Properties predicted by machine learning for known or invented materials (not simulated directly)

Formula; Symmetry; System; Functional; Remark; Result
Ba5RhGe2; Pbam; -; ML-r2SCAN meta-GGA; -; plasma frequency 1.32 eV
NbB/4H-SiC(0001̄) Schottky junction; -; -; ML-r2SCAN with HSE06 band edges; this method failed a lab check; electron barrier 1.56 eV
Hf₃Lu gate electrode on amorphous Al₂O₃; -; -; ML-r2SCAN meta-GGA; a learned potential made the glass; unrelaxed work of separation 3.86 J/m²
InGeSe; R-3m; Sb on Se's site; ML-HSE06 hybrid DFT; further charges may be stable; transition level above valence band (0/-1) 0.05 eV
Be₂Sb₂Te₄IrPt; P2₁/c, no. 14; -; ML-r2SCAN meta-GGA; -; shear modulus 52 GPa
PtTa on amorphous HfO2 with 7 O/nm² between them; -; -; ML-r2SCAN meta-GGA; "a learned potential made the glass; this method failed a lab check"; effective work function 4.71 eV
Bi₂CdAl₂NpK₃Te₁₀; C2/m, no. 12; -; ML-r2SCAN+rVV10; -; mean electron mass 0.47 electron masses
LiNdCrSnO6; R-3; -; ML-HSE06 hybrid DFT; -; electronic permittivity 4.69
Li₄Mg₃BeSi₄Ag₄S₁₆; P3₂21, no. 154; -; ML-r2SCAN+rVV10; -; hole mass 2.43 m_e
Ni₇Co₄U₃; I4/mmm, no. 139; (112)-oriented surface; an ML model of the study of adsorption in HSE06 (starting from r2SCAN+rVV10's structures); -; adsorption energy of C by HSE06 1.70 eV
NaSrBr3; R-3; -; ML-r2SCAN meta-GGA; -; bulk modulus 18.5 GPa
Zn₃Sc; Pm3̄m, no. 221; -; ML-PBEsol with spin–orbit coupling; -; resistivity at 300 K 14.1 μΩ cm